Approximate values: calculated results with some random noise added.

For P on N's site next to Sn on Ga's site in wurtzite GaN (P63mc), the E_bind (positive = bound) for Fermi energy at mid-gap at the approximate HSE06 level of theory is -0.5 eV.
Evaluating the E(2-/0) - E_VBM for the complex formed by a phosphorus substitutional on silicon and an aluminum substitutional on silicon in zircon-type ZrSiO4 with approximate HSE06 gives about 5.46 eV.
Evaluating the conduction band offset of WS2 with respect to ZnPS3 for WS2/ZnPS3 bilayer with approximate r2SCAN+rVV10 with HSE06 band edges gives -0.34 eV.
The approximate HSE06 + spin-orbit coupling value of the conduction band offset of In0.625Al0.375P with respect to Hg0.3125Mg0.6875S for the Mg0.6875Hg0.3125S/Al0.375In0.625P heterojunction, (110) orientation, at the in-plane lattice constant of Hg0.3125Mg0.6875S (remark: this method failed a lab check: barrier for electrons) is 0.8 eV.
Going by approximate r2SCAN, the dopant segregation energy (interface minus Si bulk) for the Si0.5Ge0.5/Si(001) interface containing Li interstitials (0.84×10¹⁴ cm⁻²) (remark: the alloy is an ordered stand-in) should be about -0.07 eV.
Estimated conduction band offset of BiAl0.5Ga0.5O3 with respect to K0.5Na0.5NbO3 for the Na0.5K0.5NbO3/BiGa0.5Al0.5O3 heterojunction, (001) orientation, at the in-plane lattice constant of BiAl0.5Ga0.5O3 (remark: this method failed a lab check: barrier for electrons) (approximate dielectric-dependent hybrid + spin-orbit coupling): about 0.54 eV.
Turning to a crystalline AlMo electrode on a-HfSiO4, with 4.5 O/nm² at the interface (remark: a learned potential made the glass), the approximate r2SCAN unrelaxed W_sep amounts to 2.4 J/m2.
Approximate r2SCAN+rVV10 with HSE06 band edges puts the conduction band offset of CuInSe2 with respect to Al2O3 for rhombohedral Al2O3(01-12) covered by CuInSe2(101) at -4.5 eV.
With exchange and correlation described by approximate r2SCAN, the change in the band discontinuities ΔEv and ΔEc (In0.5Ga0.5P minus GaAs) for substitutional Fe on the Ga or In site at the In0.5Ga0.5P/GaAs(001) heterointerface (1.56×10¹⁴ cm⁻²) is 0.04 eV.
The approximate r2SCAN number for the minimum segregation energy of As in hcp Co at 650 K is -0.32 eV.
For the RuAl(110)/ML GeSe contact (remark: the sheet didn't stay whole; this method failed a lab check: a barrier's change between two contacts, against spectra), approximate r2SCAN+rVV10 with HSE06 band edges gives the Schottky barrier Φn as 0.46 eV.
Property: energy barrier for migration within the (0 0 1) plane; system: Mn migration by the interstitial mechanism in YOF (R-3m, rhombohedral, charge +3, unpaired electrons: 4) (remark: r2SCAN's barrier changed by +0.32 eV from the smaller supercell to the larger, so it may not be converged in the cell's size; In r2SCAN a form with the displaced host atom further from the guest, or the host further rearranged, lies up to 0.4 eV below the lowest compact form; In r2SCAN the search met a form with two or more host atoms on other elements' sites, 2.9 eV under the path's top; The r2SCAN search in 96 sites also met a path whose top is at only about 2.0 eV; The lowest form's or the saddle's largest moves, in the smaller cell and then in HSE06, add up to over 0.8 Å, so HSE06's value is less sure); approximate r2SCAN value: 2.7 eV.
